CaSn2O3 in Pnma by ML-r²SCAN+rVV10 => hole mass 0.96 m_e
LiBH3 in C2/m, monoclinic by ML-HSE06 => electronic permittivity 2.92
Ta3CrSe3S3 in P3m1, (0001) surface by ML-RPBE => adsorption energy of C by RPBE 4.19 eV
Ca2CuScO3Se in P4/nmm, tetragonal by ML-HSE06 => formation energy -2.62 eV per atom
amorphous (Si0.85Hf0.15)O2 by ML-r2SCAN (remark: a learned potential made the glass) => static dielectric constant 4.87
Mg2Mn3Zn3Ga12S26 in P212121 by ML-r2SCAN (remark: without LO-TO splitting) => highest zone-center phonon 404 cm⁻¹
Nb3Pt/InAs (100) metal-semiconductor junction by ML-r2SCAN => interface energy 0.62 J/m²
Sc/CdS (000-1) metal-semiconductor junction by ML-r2SCAN => interface energy -3.73 J/m²
ZnCIF5 in P-1, triclinic by ML-r²SCAN+U => hole mass 4.1 m_e
RbBaSbO4 in Pnma by ML-r2SCAN => estimated band gap 3.66 eV
Y2TeO6 in P4_2/mnm, tetragonal by ML-r²SCANh => static dielectric constant 12.6
SrAl16Co17Au4 in I-42m by ML-r2SCAN => estimated band gap 0.00 eV
ZrGa2 on 3C-SiC(001) by ML-r²SCAN with HSE06 band edges (remark: this method failed a lab check) => electron barrier 0.47 eV
HfSi4GeO12 in Pnma, orthorhombic by ML-r²SCANh (remark: without LO-TO splitting) => highest zone-center phonon 1217 cm⁻¹
Nb2O5 (111) (B-type pentoxide type)/Au (111) interface by ML-r²SCAN+rVV10 with HSE06 band edges => electron barrier 0.96 eV
Pd3ZnIn2 in P4/mmm, tetragonal, (100) facet by ML-r2SCAN => work function 4.25 eV